LaY0.25Sc0.75O3/lanthanum aluminate heterostructure grown on Ba0.5Sr0.5Hf0.75Ti0.25O3(001) / an ML model of a dielectric-dependent hybrid with spin–orbit coupling (remark: this method failed a lab check) / ΔEc (LaAlO3 relative to LaSc0.75Y0.25O3) -1.04 eV
BaHf0.5Ti0.5O3/KTa0.25Nb0.75O3 on PrScO3(001) / an ML model of a dielectric-dependent hybrid with spin–orbit coupling (remark: this method failed a lab check) / ΔEc (KTa0.25Nb0.75O3 relative to BaHf0.5Ti0.5O3) -1.15 eV
β-Al1.25In0.25Ga0.5O3/β-Ga0.75Al1.25O3 heterostructure grown on β-Al0.75In0.25GaO3(001) / an ML model of a dielectric-dependent hybrid with spin–orbit coupling (remark: this method failed a lab check) / ΔEc (β-Al1.25Ga0.75O3 relative to β-Al1.25In0.25Ga0.5O3) 0.43 eV
SrTiO3/LaAl0.5In0.5O3 on LaAlO3(001) / an ML model of a dielectric-dependent hybrid with spin–orbit coupling (remark: this method failed a lab check) / ΔEc (LaAl0.5In0.5O3 relative to SrTiO3) 2.55 eV